Sn3Zn3O (Fd-3m), (331) surface by ML-r2SCAN => E_surf 0.4 J/m^2
Ge1 Li1 Nd1 O4 (Pbcn, No. 60), Li vacancy by ML-HSE06 (remark: further charges may be stable; 4f levels left out) => E(+/0) - E_VBM 0.6 eV
C1 Hf8 N7 (Fm3̄m, No. 225) by ML-r2SCAN => ρ(300 K) 18 μΩ cm
amorphous Al71Bi17Ti12 oxide by ML-r2SCAN (remark: a learned potential made the glass) => low-frequency dielectric constant 13
Al7Se10 (R32), at 300 K by ML-r2SCAN+rVV10 => lattice thermal conductivity κ_l in the absence of isotopic disorder 2.9 W/m·K
Lu2 O7 Ti2 (Fd3̄m, No. 227), migration of the Lu vacancy, ion charge: 3, path: the easiest by ML-r2SCAN on a learned potential's paths => migration barrier 2.0 eV
Ag2 K1 Se4 Ta1 (Ama2, No. 40) by ML-r2SCAN+rVV10 => electron band mass 1.7 m₀
Ba4AsSe3 (Cmmm) by ML-r2SCAN => enthalpy of formation -2.0 eV/atom
Ga3AlP4 (P-43m), Cr on Ga's site by ML-r2SCAN with HSE06 band edges (remark: further charges may be stable) => E(0/−) - E_VBM 1.3 eV
Si₀.₈₉₄C₀.₁₀₆:H glass (34 at.% H, density 2.280 g/cm³) by ML-r2SCAN+rVV10 (remark: a learned potential made the glass) => formation energy per atom 0.2 eV/atom
As2 La4 O3 S6 (Iba2, No. 45), (010) facet, from the bulk band edges by ML-r2SCAN => ionization energy 5.6 eV
Mo1 Se2 Te2 W1 (P6̄m2, No. 187), P dopant on a Te site by ML-r2SCAN+rVV10 with HSE06 band edges (remark: further charges may be stable) => E(0/−) - E_VBM 0.4 eV